Output of a DFT surrogate (not first-principles results):

ML-r²SCAN+rVV10 run on amorphous Sn0.76In0.13Ga0.11O1.88 (remark: a learned potential made the glass) finished: density = 6.5 g/cm³
ML-r²SCAN+rVV10 run on amorphous Ge0.89Sc0.11O1.945 (remark: a learned potential made the glass) finished: density = 3.8 g/cm³
ML-r²SCAN+rVV10 run on amorphous Sb0.03Te0.15Se0.82 (remark: a learned potential made the glass) finished: density = 4.6 g/cm³
ML-r²SCAN+rVV10 run on amorphous Si0.69Zn0.27Hf0.04O1.73 (remark: a learned potential made the glass) finished: density = 3.1 g/cm³